Surrogate-model predictions

{"compound": "I41/a CaWO4(112) on R-3m KLaO2(0001)", "method": "estimated r2SCAN+rVV10", "ideal work of separation (W_sep) [J/m2]": 0.3}
{"compound": "cubic La(100) with a Mo2B(001) overlayer", "method": "estimated r2SCAN+rVV10", "ideal work of separation (W_sep) [J/m2]": 2.9}
{"compound": "Pa-3 SrN2O6(100) on I-4 ZnAl2Se4(001)", "method": "estimated r2SCAN+rVV10", "ideal work of separation (W_sep) [J/m2]": 0.4}
{"compound": "AcOCl(001) with an Al(100) overlayer", "method": "estimated r2SCAN+rVV10", "remark": "this method failed a lab check: work of separation", "ideal work of separation (W_sep) [J/m2]": 0.3}
{"compound": "Fm-3m Cu(111) on R3m NiS(11-20)", "method": "estimated r2SCAN+rVV10", "ideal work of separation (W_sep) [J/m2]": 2.1}
{"compound": "P2O5(100) with a Cu15Si4(110) overlayer", "method": "estimated r2SCAN+rVV10", "remark": "this method failed a lab check: work of separation", "ideal work of separation (W_sep) [J/m2]": 0.5}
{"compound": "PbS(110) with a TmAu(110) overlayer", "method": "estimated r2SCAN+rVV10", "remark": "this method failed a lab check: work of separation", "ideal work of separation (W_sep) [J/m2]": 1.6}
{"compound": "Fm-3m PtSn2(110) on Pm-3m HoMg(110)", "method": "estimated r2SCAN+rVV10", "ideal work of separation (W_sep) [J/m2]": 2.4}